| compound | space group | system | theory | remark | result |
|---|---|---|---|---|---|
| La<sub>3</sub>TaO<sub>7</sub>(110) covered by MgB<sub>2</sub>(10-10) | - | - | ML-r2SCAN+rVV10 with HSE06 band edges | this method failed a lab check | n-SBH 1.61 eV |
| Ti<sub>16</sub>V<sub>7</sub>CuAl<sub>8</sub> | Fm-3m | - | ML-r²SCAN | - | estimated band gap E<sub>g</sub> 0.00 eV |
| InGaAs (In fraction 0.25)/Al<sub>0.625</sub>Ga<sub>0.375</sub>As<sub>0.375</sub>Sb<sub>0.625</sub> heterojunction (substrate: GaAs(001)) | - | - | ML-HSE06 with spin–orbit coupling | this method failed a lab check | band offset CBM(Al<sub>0.625</sub>Ga<sub>0.375</sub>As<sub>0.375</sub>Sb<sub>0.625</sub>) − CBM(In<sub>0.25</sub>Ga<sub>0.75</sub>As) 0.41 eV |
| MgSbP₄ | Cmc2₁ | - | ML-r2SCAN+rVV10 | - | effective mass (holes) 0.81 m_0 |
| Cs<sub>3</sub>As<sub>2</sub>Br<sub>6</sub>F<sub>3</sub> | P-3m1 | - | ML-r2SCAN+rVV10 | - | effective mass (holes) 1.06 m_0 |
| AlAsSb (Sb fraction 0.6875)/InAlSb (In fraction 0.0625) heterojunction (substrate: InP<sub>0.75</sub>Sb<sub>0.25</sub>(110)) | - | - | ML-HSE06 with spin–orbit coupling | this method failed a lab check | band offset CBM(In<sub>0.0625</sub>Al<sub>0.9375</sub>Sb) − CBM(AlAs<sub>0.3125</sub>Sb<sub>0.6875</sub>) -0.03 eV |
| RaAl<sub>4</sub>O<sub>7</sub> | Pnma | - | ML-HSE | - | estimated band gap E<sub>g</sub> 5.80 eV |
| Pd<sub>2</sub>CuP | Pnma | diffusion of interstitial Pd, path: the easiest | ML-r2SCAN on a learned potential's paths | - | E<sub>m</sub> 0.32 eV |
| SnF4 | I4/mmm | S on F's site | ML-r2SCAN+rVV10 with HSE06 band edges | further charges may be stable | acceptor level (-1/0) above E<sub>v</sub> 4.62 eV |
| MgScTa<sub>7</sub>Pd<sub>23</sub>(124) surface | Pmm2 | - | an ML model of the study of adsorption in HSE06 (starting from r2SCAN's structures) | - | adsorption energy E<sub>ads</sub> of H<sub>2</sub>O calculated with the HSE06 hybrid functional -0.88 eV |
| BaLa<sub>2</sub>(SeO<sub>6</sub>)(O<sub>2</sub>) | P-1 | - | ML-r²SCAN | - | effective mass (holes) 4.0 m_0 |
| Sr<sub>9</sub>Co<sub>6</sub>Se<sub>5</sub>S<sub>10</sub>Cl<sub>6</sub> | C2/c | - | ML-r2SCAN+U and HSE06 | - | ε(0) 13.1 |
| melt-quenched amorphous Al<sub>0.7</sub>Zr<sub>0.24</sub>Hf<sub>0.06</sub>O<sub>x</sub> | - | - | ML-r2SCAN+rVV10 | a learned potential made the glass | elastic modulus 152 GPa |
| C<sub>6</sub>H<sub>4</sub>CdN<sub>4</sub>S<sub>2</sub> | P2<sub>1</sub>/m | - | ML-r2SCAN+rVV10 | - | CBM effective mass 4.6 m_0 |
| MgZnS<sub>2</sub> | P-4m2 | N<sub>S</sub>, under the most favorable growth conditions for the defect | ML-r2SCAN with HSE06 band edges | further charges may be stable | defect formation energy at mid-gap 1.79 eV |
| ScNbO<sub>3</sub> | P-1 | - | ML-r2SCANh | - | ion-clamped dielectric constant 6.67 |
| Pd<sub>4</sub>AuB(20-1) surface | C2/c | - | ML-RPBE | - | ΔE_H (RPBE) -0.24 eV |
| interface between CuAu(101) and GaN(10−10) (wurtzite structure) | - | - | ML-r2SCAN+rVV10 with HSE06 band edges | - | n-SBH 1.58 eV |
| Ti<sub>2</sub>CCl<sub>2</sub> contact to MoTe<sub>2</sub> monolayer | - | - | ML-r2SCAN+rVV10 | - | unrelaxed interfacial cleavage energy 0.27 J/m² |
| ZnTe/Al<sub>0.625</sub>Ga<sub>0.375</sub>As<sub>0.0625</sub>Sb<sub>0.9375</sub> heterojunction (substrate: GaAs<sub>0.0625</sub>Sb<sub>0.9375</sub>(001)) | - | - | ML-HSE06 with spin–orbit coupling | this method failed a lab check | band offset CBM(Al<sub>0.625</sub>Ga<sub>0.375</sub>As<sub>0.0625</sub>Sb<sub>0.9375</sub>) − CBM(ZnTe) -0.13 eV |
| IrSbO3 | P63/m | - | ML-HSE | - | estimated band gap E<sub>g</sub> 1.85 eV |
| Y<sub>3</sub>MgFeS<sub>7</sub> | P6<sub>3</sub> | - | ML-HSE | - | estimated band gap E<sub>g</sub> 2.04 eV |
| R-3 MgTiO3(0001) on P4/ncc Sr3SiO5(110) | - | - | ML-r2SCAN+rVV10 with HSE06 band edges | - | band offset VBM(MgTiO<sub>3</sub>) − VBM(Sr<sub>3</sub>SiO<sub>5</sub>) -1.93 eV |
| Ta<sub>2</sub>Ti<sub>6</sub>Al<sub>6</sub>Ni<sub>2</sub>Pd | P4/mmm | - | ML-r²SCAN | - | estimated band gap E<sub>g</sub> 0.00 eV |